ML-r2SCAN+rVV10 with HSE06 band edges gives V2AlC (0001) [P6_3/mmc] deposited on MnS (100) [Fm-3m] (remark: this method failed a lab check) a φBp of 2.07 eV.

ML-r2SCAN meta-GGA predicts that W13O3 (space group Amm2, orthorhombic) has a real part of the relative permittivity at 633 nm of 6.1.

ML-r2SCAN shifted to the HSE06 gap predicts that AlGaWO6 (space group P222_1, orthorhombic) has a birefringence value (Δn) at λ = 589 nm of 0.070.

ML-HSE06 hybrid DFT gives interstitial Bi in CsSnBi (space group Pnma, orthorhombic) (remark: further charges may be stable) an E_CBM - E(+1/0) of 0.71 eV.

ML-r2SCAN meta-GGA predicts that CrCoPd6 (space group P4/mmm, tetragonal) has an elastic constant C44 of 88.0 GPa.

ML-r2SCAN meta-GGA predicts that Na2Ca2(CO3)3 (space group R3, rhombohedral) has a largest longitudinal piezoelectric stress constant of 0.45 C/m2.

ML-r2SCAN meta-GGA predicts that Ca4SnGe3B8O24 (space group R-3, rhombohedral) has a hole polaron coupling constant (Froehlich alpha) of 9.8.

ML-r2SCAN with HSE06 band edges predicts that the ZnO (0001)–MoB interface (remark: this method failed a lab check) has a φBp of 2.68 eV.

ML-r2SCAN meta-GGA predicts that GdRuCu2 (space group Cmcm) has an elastic constant C11 of 171 GPa.

ML-r2SCAN meta-GGA gives HfAu6Zn5 (space group Cmmm, orthorhombic) an Im ε_inter at ħω = 5 eV of 5.31.

ML-r2SCAN+rVV10 shifted to the HSE06 gap predicts that CaAl4Se7 (space group P21/m) has a direct absorption coefficient at 589 nm of 0.0 per μm.

ML-r2SCAN+rVV10 gives K3TlPu2S6 (space group C2/m, monoclinic) a cohesive energy Ec including the spin-orbit interaction of 4.02 eV per atom.

ML-r2SCAN meta-GGA gives CaSn4Te5 (space group I4/mmm) an isochoric specific heat capacity (298 K) of 0.214 J/g·K.

ML-r2SCAN+U gives NbMoO5 (space group C2/c) a μ_0M_s of 0.011 T.

ML-r2SCAN meta-GGA gives TiAu2Bi2 (space group C2/m, monoclinic) an unscreened Drude plasma energy of 3.44 eV.

ML-r2SCAN+rVV10 gives Cs6LaPu3Sc2Se12 (space group Pnn2) a magnetic moment of 0.522 Bohr magnetons per atom.

ML-r2SCAN meta-GGA gives the (11-20) surface of Sn7Hf(BO3)6 (space group R-3) an E − E_VBM of occupied surface states of 0.281 eV.

ML-r2SCAN meta-GGA predicts that Mo4Mn2Al3C3 (space group C2/c, monoclinic) has a √⟨v_F²⟩ of 2.68 ×10⁵ m/s.

ML-r2SCAN meta-GGA predicts that the (010) surface of YAlSiO5 (space group Pbam) (from the bulk band edges) has an EA of 2.14 eV.

ML-r2SCAN+rVV10 shifted to the HSE06 gap gives CsTlPaCl6 (space group P-31c, trigonal) an ideal solar conversion efficiency of a 0.5 micron thick PV cell without phonon-assisted absorption of 0.1 %.

ML-r2SCAN meta-GGA predicts that GdZrCo4Ni14Pt2 (space group P4/nmm, tetragonal) has an Im ε_inter at ħω = 1.25 eV of 38.7.

ML-r2SCAN+U predicts that SrV4O11 (space group Cmc2_1, orthorhombic) has a volume of 14.5 A^3/atom.

ML-r2SCAN+rVV10 gives RbAs2F7 (space group P2_1/c, monoclinic) an electron effective mass me* along the c direction of 2.42 m₀.

ML-r2SCAN meta-GGA gives the (110) face of CuScOTe (space group P4/nmm, tetragonal) an E − E_VBM of occupied surface states of 0.440 eV.